compound & space group & functional & v$_F$,rms [×10⁵ m/s] \\
\hline
Mo$_5$In$_2$ & #15 & ML-r²SCAN & 2.65 \\
Ca$_2$AlIr$_3$Sc$_4$ & #115 & ML-r²SCAN & 3.39 \\
VGa$_4$Ru & #5 & ML-r²SCAN & 2.77 \\
In2Ga10Ag13 & Pnma & ML-r²SCAN & 7.72 \\
VIn$_4$Zn$_5$ & #123 & ML-r²SCAN & 7.45 \\
Sc$_2$PdAg & #123 & ML-r²SCAN & 5.98 \\
RhAu4Cu5 & Pm & ML-r²SCAN & 6.33 \\
Y5Zr10Ge9 & Pbam & ML-r²SCAN & 2.07 \\
Ca$_6$PtAu$_2$ & #14 & ML-r²SCAN & 3.54 \\
YBMg & #187 & ML-r²SCAN & 4.76 \\
MgBa$_6$Ir & #15 & ML-r²SCAN & 2.39 \\
orthorhombic GaPd₂Ce & Pnma & ML-r²SCAN & 2.54 \\
Pd$_3$AgGa$_2$ & #123 & ML-r²SCAN & 8.9 \\
Mg$_6$In$_{15}$Cu$_2$P$_5$ & #15 & ML-r²SCAN & 5.89 \\
Ca$_3$La$_2$Nb$_3$Zn$_{16}$ & #119 & ML-r²SCAN & 2.77 \\
PtRh$_2$Al$_3$ & #123 & ML-r²SCAN & 6.76 \\